At the ML-r2SCAN level, Ca on AlGaN2(000-1) shows an interfacial energy per unit area (γ_int) of -0.05 J/m^2.
According to ML-r2SCAN+U, Ca2TiGe2O8 in P4bm has an ε(0) of 11.7.
According to ML-HSE06, Rb2MoP2Au2Se9 in R3m has an ion-clamped dielectric constant of 5.76.
According to ML-HSE06, a SrYMn2P4O14(001) slab in P-1 (from the bulk band edges) has an E_vac − E_VBM of 6.63 eV.
At the ML-r2SCAN+U level, a TiAgO4(001) slab in C2/m (from the bulk band edges) shows an E_vac − E_VBM of 6.84 eV.
According to ML-r2SCAN, largely disordered TiZr on an amorphous ZrO2 substrate (remark: a learned potential made the glass) has an unrelaxed W_sep of 4.76 J/m^2.
According to ML-r2SCAN on a learned potential's paths, Cs vacancy migration in CsZr3Ta2Te4Se6 in P-43m (path: the easiest) has a migration barrier of 0.93 eV.
At the ML-r2SCAN level, DyAg2B in Fm-3m shows an intrinsic resistivity at 300 K of 30.4 μΩ cm.
At the ML-r2SCAN+rVV10 level, monolayer ZrS3 on Cu(110) shows an unrelaxed work of adhesion of 1.98 J/m^2.
According to ML-r2SCAN+U, CsNiAsO4 in R-3 has a m_h* of 13.5 m_0.
According to ML-r2SCAN, a-Si0.6Al0.22Sc0.13Y0.05O1.179N0.414 (remark: a learned potential made the glass) has a formation energy of -2.55 eV per atom.
According to ML-r2SCAN+rVV10, a W2C(111) [Pbcn]/ScSi(111) [Cmcm] junction (remark: this method failed a lab check) has a work of separation W_sep of 3.45 J/m^2.